These calculated values have been blurred a little, so none is exact.

Using approximate r²SCAN+rVV10 with HSE06 band edges, we find that the electron barrier from the lower sheet into the upper for In2Se3-tet/PtSTe bilayer is about -0.59 eV.
The electron barrier from the lower sheet into the upper that approximate r²SCAN+rVV10 with HSE06 band edges assigns to HfSSe/PtTeSe bilayer is about -0.7 eV.
Density functional theory with approximate HSE06 + SOC puts the segregation energy from the bulk for B for Ge in plane 2 (site 6, with 3 Ge and 1 Si as neighbours) at a contact of amorphous Ti0.50(Si,Ge)0.50 on Si0.5Ge0.5, wide sample 6 at -0.7 eV.
This section concerns Si on Ga's site next to Te on P's site in zinc-blende GaP (F-43m), whose binding energy (positive if they attract) (between neutral defects) in approximate HSE is about 1.0 eV.
In this work, the unrelaxed work of separation for single-layer MoSi2N4 supported on Au(111) at the approximate r²SCAN+rVV10 level is about 0.63 J/m².
Method: approximate r²SCAN; property: top of the highest hop in which the guest moves; structure: the S–vacancy pair moving on the O sublattice in tetragonal SnO (neutral) (remark: The lowest form's or the saddle's largest moves, in the smaller cell and then in HSE06, add up to over 0.8 Å, so HSE06's value is less sure); value: about 0.73 eV.
